Machine-learning estimates, not calculations

surrogate r2SCAN+rVV10 predicts that TiB (101) (FeB structure) covered by K (110) (remark: this method has passed no lab check, and failed one on pairs that react) has a reversible work per unit area to separate the interface into two free surfaces of 1.15 J/m².

surrogate r2SCAN+rVV10 predicts that Mo$_2$N (100) (anti-anatase structure) covered by Al (001) (remark: this method has passed no lab check, and failed one on pairs that react) has a reversible work per unit area to separate the interface into two free surfaces of 2.86 J/m².

surrogate r2SCAN+rVV10 gives a F$\bar{4}$3m InP (110)/P4mm BaTiO$_3$ (110) stack a work per unit area to separate the interface into two free surfaces of 1.15 J/m².

surrogate r2SCAN+rVV10 predicts that an I4/mmm TiH$_2$ (112)/I4/mmm La$_2$BiO$_2$ (103) stack has a work per unit area to separate the interface into two free surfaces of 1.55 J/m².